These notes report only estimates from a machine-learned model of what the named methods would give, not calculations or measurements. Some random noise has been added.

Density functional theory with ML-predicted r2SCAN puts the segregation energy per atom (most stable interface position minus a position inside the semiconductor) for the In_Si substitutional defect sitting between the Gd3Si5 (AlB2 type with ordered vacancies) film and the SiGe(001) surface (remark: an idealized interface) at -1.13 eV.
Question: For an extra N atom between lattice sites at the boundary between Si(001) and a film of V3Ge (remark: an idealized interface), what is the best-site segregation energy in ML-predicted r2SCAN? Answer: -2.04 eV.
The ML-predicted r2SCAN functional places the segregation energy (negative when the best interface site is more stable than a site inside the semiconductor) for a single Be atom replacing Si where Pd2Ge meets Si(111) (remark: an idealized interface) at -1.09 eV.
The ML-predicted r2SCAN data give the segregation energy per atom (most stable interface position minus a position inside the semiconductor) for C on the Si sublattice at an interface site in the ZrC/Si(111) stack (remark: an idealized interface) as -0.69 eV.
For a single Pt interstitial at the interface of Si(110) with an overlayer of Mg (hcp) (remark: an idealized interface), the ML-predicted r2SCAN interface segregation energy is -3.43 eV.
The ML-predicted r2SCAN+rVV10 relaxed work of adhesion for the Ir(111)/antifluorite-type Na2O(111) interface with 3.8 atoms/nm² of O (remark: this method failed a lab check: a work of adhesion's change between two substrates) is 0.6 J/m2.
In the ML-predicted HSE06 description of an extra O atom between lattice sites as a nearest neighbour of a substitutional Te atom in Si, the binding energy (energy released when two neutral defects form a neutral pair) is 0.7 eV.
For the binding energy (neutral pair relative to its separate neutral parts, positive if bound) for the 1NN complex of N occupying one O site with substitutional Sr on the La site in LaAlO3 (R-3c), the ML-predicted HSE06 value is 0.4 eV.
Note on interstitial Nb added to a dopant-vacancy complex of composition Mg2V in Ge (Fd-3m): capture energy (drop in energy on adding one neutral interstitial to the neutral cluster) with ML-predicted HSE06 is about 2.2 eV.
For a substitutional Ti atom in the first coordination shell of the Cr_i defect in Si, we find the ML-predicted HSE06 pair binding energy (neutral charge states, negative if unbound) to be 1.5 eV.
Within the ML-predicted HSE06 approximation, the pair binding energy for Ta at an interstitial site and a single Cr interstitial on neighbouring sites in germanium (remark: all defects neutral) takes the value 1.8 eV.
